A fitted model's guesses for possibly hypothetical materials (not calculations)

barium pyroborate (Ba2B2O5) (P-1, no. 2) was studied in ML-r2SCAN, where its isotopically pure average lattice thermal conductivity at 300 K (r2SCAN, BTE) equals 1.33 W/m·K.
KGdPdO3 (Ima2, no. 46) (absolute temperature 300 K) was studied in ML-r2SCAN, where its lattice thermal conductivity κl in the absence of isotopic disorder equals 3.3 W/m·K.
Within ML-r²SCAN+rVV10, Mg3Sc2In6Te12Se3 (I-42m) is found to have an isotopically pure average lattice thermal conductivity at 300 K (r2SCAN, BTE) of 2.08 W/m·K.
Sr2HfSc2Ta2O12 (P4, no. 75) (absolute temperature 300 K) was studied in ML-r2SCAN, where its lattice thermal conductivity κl in the absence of isotopic disorder equals 2.94 W/m·K.
BaSc2Al2Se7 (Pmn2_1, no. 31) (temperature: 300) was studied in ML-r2SCAN, where its isotopically pure average lattice thermal conductivity at 300 K (r2SCAN, BTE) equals 0.87 W/m·K.
Ge2SiSb3 (C2/m, no. 12) was studied in ML-r²SCAN+rVV10, where its isotopically pure average lattice thermal conductivity at 300 K (r2SCAN, BTE) equals 9.4 W/m·K.
YNbON2 (P1, no. 1) (temperature: 300) was studied in ML-r2SCAN, where its isotopically pure average lattice thermal conductivity at 300 K (r2SCAN, BTE) equals 6.6 W/m·K.
Within ML-r2SCAN, Ba2CuO3 (Immm, no. 71) (absolute temperature 300 K) is found to have a lattice thermal conductivity κl in the absence of isotopic disorder of 5.6 W/m·K.
Within ML-r2SCAN, Na2PtO3 (P63cm) is found to have an isotopically pure average lattice thermal conductivity at 300 K (r2SCAN, BTE) of 10.8 W/m·K.
Cs2Ge3Sb2S10 (P2_1/c, no. 14) (absolute temperature 300 K) was studied in ML-r²SCAN+rVV10, where its lattice thermal conductivity κl in the absence of isotopic disorder equals 0.57 W/m·K.
Na4CdP2 (I2_12_12_1, no. 24) (absolute temperature 300 K) was studied in ML-r²SCAN+rVV10, where its lattice thermal conductivity κl in the absence of isotopic disorder equals 1.16 W/m·K.
Within ML-r2SCAN, CaInGaGeN4 (I-4, no. 82) (temperature: 300) is found to have an isotopically pure average lattice thermal conductivity at 300 K (r2SCAN, BTE) of 17.3 W/m·K.